At the ML-DFT-r2SCAN level, ZnSc$_{2}$GeO$_{6}$ (space group #146) shows a shear modulus of 71 GPa.
According to ML-r2SCAN with HSE06 band edges, Gd on the Zn site (Gd$_{\mathrm{Zn}}$) in Zn$_{3}$TeS$_{2}$ (space group #9) (remark: further charges may be stable; 4f levels left out) has a transition level above valence band (+1/0) of 2.5 eV.
At the ML-r2SCAN with HSE06 band edges level, diamond (110) with a HfGa$_{2}$ overlayer (remark: this method failed a lab check) shows an electron barrier of 4.3 eV.
At the ML-r2SCAN+U level, the (010) surface of Mg2ZrO4 (space group Pc) (from the bulk band edges) shows an ionization potential of 6.8 eV.
According to ML-DFT-r2SCAN, the (112) surface of Ce2AsO2 (space group I4/mmm) has a surface energy of 0.8 J/m².
At the ML-r2SCAN+U level, CaMn(BO$_{3}$)$_{2}$ (space group #148) shows a hole mass of 4 m_e.
According to ML-r2SCAN+rVV10 with HSE06 band edges, Al$_{2}$O$_{3}$ (11−20) (corundum type) with a CuPd (110) overlayer has an electron barrier of 3.6 eV.
At the ML-DFT-r2SCAN level, a (10-1)-oriented surface of BaSr$_{3}$Zr$_{4}$Se$_{12}$ (space group #6) shows a surface energy of 0.5 J/m².
According to ML-r2SCAN+rVV10 with HSE06 band edges, single-layer GaTe/In (001) (remark: this method failed a lab check) has an electron barrier of 0.5 eV.
At the ML-r2SCAN+rVV10 level, amorphous Fe88Al12 oxide (remark: a learned potential made the glass) shows a formation energy of -2.2 eV/atom.
At the ML-r2SCAN with HSE06 band edges level, F vacancy in MgTaF7 (space group P21/m) (remark: further charges may be stable) shows a transition level above valence band (+1/0) of 6.3 eV.
According to ML-r2SCAN+rVV10, Si$_{0.83}$Ba$_{0.09}$La$_{0.08}$O$_{1.034}$N$_{0.557}$ glass (remark: a learned potential made the glass) has a Young's modulus of 103 GPa.
According to ML-r2SCAN with HSE06 band edges, InAlAs$_{2}$ (001) with a PdH overlayer (remark: this method failed a lab check) has an electron barrier of 0.6 eV.
At the ML-r2SCAN+rVV10 level, a (100)-oriented surface of La$_{3}$GaSe$_{6}$ (space group #36) shows an ionization potential of 4.9 eV.
According to ML-r2SCAN+rVV10, P$_{12}$H$_{10}$Li$_{2}$Cl$_{4}$O$_{10}$ (space group #5) has a shear modulus of 6 GPa.
At the ML-DFT-HSE06 level, a Se-on-Zn antisite (Se$_{\mathrm{Zn}}$) in ZnBeSe$_{2}$ (space group #33) (remark: further charges may be stable) shows a transition level above valence band (+1/0) of 0.7 eV.
According to ML-r2SCAN+rVV10, Ca$_{6}$MgZn$_{14}$Te$_{5}$O$_{16}$ (space group #15) has a mean electron effective mass of 0.28 electron masses.
According to ML-r2SCAN+rVV10 with HSE06 band edges, Al3Sc(111) on Sr-ended SrHfO3(010) (orthorhombic perovskite structure) has an electron barrier of 1.6 eV.
At the ML-DFT-r2SCAN level, Sr$_{2}$La$_{3}$Sc$_{9}$Al$_{14}$Zn$_{3}$O$_{44}$ (space group #2) shows a formation energy of -3.4 eV per atom.
According to ML-DFT-r2SCAN, LuMo$_{5}$Pd$_{2}$Rh$_{5}$ (space group #63) has a shear modulus of 101 GPa.
At the ML-r2SCAN+rVV10 level, Fm-3m Rb2Se(111) on 6H SiC(10-10) (remark: this method failed a lab check) shows a work of separation of 0.8 J/m².
According to ML-r2SCAN+rVV10, B-type pentoxide-type Ta$_{2}$O$_{5}$ (110) with a Zr (0001) overlayer (remark: this method failed a lab check) has a work of separation of 2.5 J/m².
According to ML-DFT-r2SCAN, the (010) surface of Sc2HfMoO8 (space group Cmmm) (from the bulk band edges) has an ionization potential of 7.3 eV.
According to ML-r2SCAN+U, with HSE06's ε∞, LaMgO(AsO4) (space group P-1) has a static dielectric constant of 11.
At the ML-DFT-r2SCAN level, a (213)-oriented surface of Sc$_{3}$Ti$_{4}$N$_{8}$ (space group #139) shows a surface energy of 1.4 J/m².
At the ML-r2SCAN+rVV10 level, Na$_{3}$NdAuBr$_{8}$ (space group #12) (remark: without LO-TO splitting) shows a highest zone-center phonon frequency of 219 cm⁻¹.
According to ML-r2SCAN+rVV10, R-3c Al2O3(01-12) on Fm-3m KBr(100) (remark: this method failed a lab check) has a work of separation of 0.5 J/m².
According to ML-DFT-r2SCAN, a neutral B vacancy in Zr2Sc21B6 (space group Fm-3m) (B-rich) has a formation energy of 2.1 eV.
According to ML-r2SCAN+rVV10 with HSE06 band edges, single-layer Bi$_{2}$Te$_{3}$/Sb (0001) (remark: this method failed a lab check) has an electron barrier of -0.7 eV.
At the ML-HSE06 + SOC level, InP/In0.875Ga0.125As0.625P0.375 on GaAs(001) (remark: this method failed a lab check) shows a hole barrier from the first layer into the second of -0.4 eV.
According to ML-DFT-r2SCAN, the (010) surface of CuPTeS (space group Cc) has an ionization potential of 5.1 eV.
At the ML-DFT-r2SCAN level, Mn$_{6}$AlSn (space group #123) shows an estimated band gap of 0.0 eV.